README: all listed values are machine-learned estimates of what the stated method would give and should not be cited as calculations or measurements. Some random noise has been added.

With exchange and correlation described by estimated r2SCAN, the solute segregation energy (energy with the dopant at its preferred interface site less that with it in the semiconductor) for the SnO2/Si(001) interface with an interstitial aluminum atom (remark: an idealized interface; a learned potential made the glass) is -5.28 eV.
The relaxed work of separation for the Bi(0001)/Sc-terminated ScB2(0001) stack with 9.9e14 atoms/cm² of hydrogen between the layers (remark: this method has passed no lab check, and failed one on pairs that react), according to estimated r²SCAN+rVV10, is about 0.8 J m-2.
When boron at an interstitial site placed at the HfW2-on-Si(110) interface (remark: an idealized interface) is treated with estimated r2SCAN, the dopant segregation energy (positive if the dopant prefers the semiconductor interior to every interface site) is about -3.3 eV.
For the defect in diamond-cubic Ge (Fd-3m) made by adding a single chlorine interstitial to the BV complex, estimated HSE06 gives the incremental binding energy (separate cluster and interstitial minus the combined complex, all neutral) as 3.3 eV.
What does estimated HSE06 give for the binding energy (positive if they attract) (between neutral defects) of the Sb-Sb pair (SbSe–SbSe) in zinc blende ZnSe (F-43m)? 0.6 eV.
The bulk-to-interface segregation energy that estimated r2SCAN assigns to Sb (arsenic type) on Si(111) with one phosphorus atom in place of a host Si atom at the interface (remark: an idealized interface) is -0.99 eV.
With estimated HSE06, the pair binding energy (neutral defects, isolated defects minus complex) for a C-on-N substitution adjacent to Mo in an interstitial position (C_N–Moᵢ) in sinoite (disilicon dinitride oxide) is 5.2 eV.
The binding energy of the complex (> 0 is attractive) for neutral pair from neutral constituents for the (Co(i)–Co(i)) defect complex in tetragonal GeO2, according to estimated HSE06, is -0.4 eV.
At the estimated HSE06 level, the binding energy (positive if they attract) (between neutral defects) for the chlorine–hafnium complex (Cl_Ge–Hf_i) in diamond-cubic germanium is about 2.2 eV.
The estimated HSE06 value of the complex binding energy for neutral defects (> 0 is attractive) for the (Pt_B–P_B) defect complex in BN (boron nitride) (F-43m, #216) is 1.4 eV.
The value we adopt for the estimated r2SCAN relaxed work of separation (impurity left on the energetically preferred surface) of an interface holding 6.3e14 atoms/cm² of boron between Be(0001) and YB2(10-11) (remark: not checked against measurements) is about 2.0 J m-2.
Evaluating the dopant segregation energy for a single boron atom replacing Ge at the boundary between Ge(111) and a film of TiSi2 (remark: an idealized interface) with estimated r2SCAN gives about -1.1 eV.
Based on estimated HSE06, the interstitial detachment energy (cost of moving the added interstitial far from the cluster, all species neutral) for the defect in Si-I made by adding the Pt_i defect to the vacancy-centred C4V cluster is estimated at 1.31 eV.
As for a pair of adjacent defects in monolayer WSe2 comprising an extra niobium atom on the monolayer and the molybdenum adatom, the neutral-state binding energy with estimated HSE06 comes out at 0.92 eV.
